interface of β-Al0.25In0.25Ga1.5O3 with β-AlGaO3, (010) orientation, at the in-plane lattice constant of β-Al0.25Ga1.75O3; an ML model of a dielectric-dependent hybrid+SOC (remark: this method failed a lab check); valence-band edge of the first layer above that of the second layer: 0.03 eV
amorphous Hf53La26Ga21 oxide; ML-r2SCAN+rVV10 (remark: a learned potential made the glass); energy of formation ΔEf: -3.43 eV per atom
tetragonal CaPd2Y2 (P4/mbm); ML-r²SCAN; shear modulus: 17.1 GPa
amorphous Ge19Te60S21; ML-r2SCAN+D3 (remark: a learned potential made the glass); per-atom formation energy: -0.02 eV per atom
amorphous Si72Y19Sc9 oxide; ML-r²SCAN (remark: a learned potential made the glass); per-atom formation energy: -3.13 eV per atom
Cs16MoW7Br48 (I4/m); ML-r2SCAN+U+rVV10; electron effective mass: 7.3 m₀
MgGeSb2 (I-42d), Eu on Mg's site; ML-r2SCAN+rVV10 with HSE06 band edges (remark: further charges may be stable); trap level Et − Ev (0/+): 0.19 eV
rhombohedral CoFe3Ge4 (R3); ML-r²SCAN; estimated bandgap: 0.00 eV
orthorhombic As2Ca2CrO12Ru (C222); ML-r²SCAN; valence-band hole effective mass: 5.8 m₀
amorphous Nb51Y49 oxide; ML-r2SCAN with HSE06's shift (remark: a learned potential made the glass; this method failed a lab check); estimated Tauc gap energy ET: 4.47 eV
LaBi (100) [Fm-3m] on top of As2Te3 (100) [C2/m]; ML-r2SCAN+rVV10 (remark: this method failed a lab check); interface separation energy: 0.46 J/m^2
tetragonal As3HfSc2 (I4/mmm); ML-r²SCAN; formation energy per atom: -1.47 eV per atom
monoclinic Ba2CaO6W (P21/c), Ca and Ba on each other's sites, charge: 0; ML-r²SCAN; formation energy of a close antisite pair: 1.83 eV
TiRu6As5 (Cmmm); ML-r²SCAN; compression modulus: 205 GPa
Hf (0001) [P63/mmc] on top of HfZrO4 (101) [P-1] [baddeleyite (-101)], lattice match 3; ML-r2SCAN+rVV10 (remark: this method failed a lab check); interface separation energy: 2.33 J/m^2
a-Al0.44Si0.4B0.16O0.978N0.482; ML-r2SCAN with HSE06's shift (remark: a learned potential made the glass; this method failed a lab check); estimated Tauc gap energy ET: 5.35 eV